Machine-learning estimates for possibly hypothetical materials.

We ran ML-DD-RSH-CAM on a missing F atom in NaTlCeF₆ (P3̄1c, no. 163) (remark: further charges may be stable) and found that its transition level above valence band (0/-1) is 5.29 eV.

When Mg on Sc's site in Sc2Se3 (C2/m) is calculated with ML-HSE (remark: further charges may be stable), the transition level above valence band (0/-1) is 0.00 eV.

We ran ML-r2SCAN+rVV10 with HSE06 band edges on a Cd-on-Zn antisite defect in Cd₂ZnS₃ (Imm2, no. 44) (remark: further charges may be stable) and found that its transition level above valence band (0/-1) is 2.91 eV.

When a H-for-O substitution in Li₄Al₂₀O₃₁ (R3, no. 146) is calculated with ML-DD-RSH-CAM (remark: further charges may be stable), the transition level above valence band (0/-1) is 4.71 eV.

We ran ML-r2SCAN with HSE06 band edges on H at an interstitial site in CoAs₃ (Im3̄, no. 204) (remark: further charges may be stable) and found that its transition level above valence band (0/-1) is 0.16 eV.

We ran ML-HSE on a Ni-for-In substitution in SrIn₂Se₄ (Fddd, no. 70) (remark: further charges may be stable) and found that its transition level above valence band (0/-1) is 0.61 eV.

We ran ML-DD-RSH-CAM on a missing Tl atom in Cs₂TlIBr₂ (I4/mmm, no. 139) (remark: further charges may be stable) and found that its transition level above valence band (0/-1) is 1.04 eV.

We ran ML-HSE on Al on Sn's site in Sn3TeSe2O (R32) (remark: further charges may be stable) and found that its transition level above valence band (0/-1) is 0.43 eV.

When H at an interstitial site in ZnCO₃ (R3̄c, no. 167) is calculated with ML-r2SCAN with HSE06 band edges (remark: further charges may be stable), the transition level above valence band (0/-1) is 3.63 eV.

We ran ML-r2SCAN+rVV10 with HSE06 band edges on Cr on Th's site in ThNI (P4/nmm) (remark: further charges may be stable) and found that its transition level above valence band (0/-1) is 1.23 eV.

We ran ML-HSE on a N-for-S substitution in Cd₄OS₃ (Pmn2₁, no. 31) (remark: further charges may be stable) and found that its transition level above valence band (0/-1) is 0.85 eV.

We ran ML-r2SCAN+rVV10 with HSE06 band edges on a N-for-Se substitution in Bi₄BPSe₁₃ (Pca2₁, no. 29) (remark: further charges may be stable) and found that its transition level above valence band (0/-1) is 0.21 eV.

We ran ML-r2SCAN with HSE06 band edges on a N-on-S antisite defect in Ca₄P₆N₁₂S (I4̄3m, no. 217) (remark: further charges may be stable) and found that its transition level above valence band (0/-1) is 1.68 eV.

When N on Mo's site in Ca3AlMo3N7 (P63/mmc) is calculated with ML-HSE (remark: further charges may be stable), the transition level above valence band (0/-1) is 0.35 eV.

When a H-for-S substitution in ordered AgIn₀.₅Ga₀.₅S₂ (I4̄, no. 82) is calculated with ML-r2SCAN with HSE06 band edges (remark: further charges may be stable), the transition level above valence band (0/-1) is 1.52 eV.

We ran ML-HSE on Cr on Mg's site in MgBeS2 (I-42d) (remark: further charges may be stable) and found that its transition level above valence band (0/-1) is 3.18 eV.

When a N-for-O substitution in dmitryivanovite (CaAl₂O₄) is calculated with ML-r2SCAN with HSE06 band edges (remark: further charges may be stable), the transition level above valence band (0/-1) is 3.12 eV.

When Zn on As's site in Zn3In6As8O32 (P4/nmm) is calculated with ML-HSE (remark: further charges may be stable), the transition level above valence band (0/-1) is 1.50 eV.

We ran ML-HSE on Sn on Ga's site in CdGa4As4S (R3m) (remark: further charges may be stable) and found that its transition level above valence band (0/-1) is 1.55 eV.

When Fe on Al's site in Li2Al2Si2SnGeN8 (I-4) is calculated with ML-HSE (remark: further charges may be stable), the transition level above valence band (0/-1) is 3.21 eV.

When a Sc-for-B substitution in Al₇BN₈ (Cm, no. 8) is calculated with ML-HSE (remark: further charges may be stable), the transition level above valence band (0/-1) is 4.64 eV.

We ran ML-r2SCAN with HSE06 band edges on a missing S atom in SrY₂Si₂S₈ (Cc, no. 9) (remark: further charges may be stable) and found that its transition level above valence band (0/-1) is 3.33 eV.

When a Mn self-interstitial in Y₄MnN₅ (I4̄2m, no. 121) is calculated with ML-HSE (remark: further charges may be stable), the transition level above valence band (0/-1) is 1.26 eV.

We ran ML-HSE on a S-on-Na antisite defect in Na₃LiU₃S₈ (R3̄m, no. 166) (remark: further charges may be stable) and found that its transition level above valence band (0/-1) is 1.02 eV.

We ran ML-DD-RSH-CAM on Se on Be's site in Be5SeS4 (R3m) (remark: further charges may be stable) and found that its transition level above valence band (0/-1) is 2.53 eV.

We ran ML-DD-RSH-CAM on a missing N atom in Cd₃WN₄ (Pmn2₁, no. 31) (remark: further charges may be stable) and found that its transition level above valence band (0/-1) is 2.40 eV.

We ran ML-r2SCAN+rVV10 with HSE06 band edges on a Mg-for-Al substitution in Sr₂GaAlSe₅ (Cmc2₁, no. 36) (remark: further charges may be stable) and found that its transition level above valence band (0/-1) is 0.37 eV.

When Cu on Zn's site in Zn2SnSiP4 (I-4) is calculated with ML-DD-RSH-CAM (remark: further charges may be stable), the transition level above valence band (0/-1) is 0.38 eV.

When a K-for-Ba substitution in Ba₁₉Al₂Sb₆As₅P₃ (P1̄, no. 2) is calculated with ML-r2SCAN+rVV10 with HSE06 band edges (remark: further charges may be stable), the transition level above valence band (0/-1) is 0.19 eV.

We ran ML-HSE on a missing Nb atom in YNbO₄ (C2/c, no. 15) (remark: further charges may be stable) and found that its transition level above valence band (0/-1) is 2.16 eV.

When a Ni-for-Zn substitution in AgZn₂AlS₄ (I4̄2m, no. 121) is calculated with ML-r2SCAN with HSE06 band edges (remark: further charges may be stable), the transition level above valence band (0/-1) is 2.24 eV.

When a Hg-on-Se antisite defect in ordered Mg₀.₁₂₅Hg₀.₈₇₅Se (F4̄3m, no. 216) is calculated with ML-HSE (remark: further charges may be stable), the transition level above valence band (0/-1) is 0.80 eV.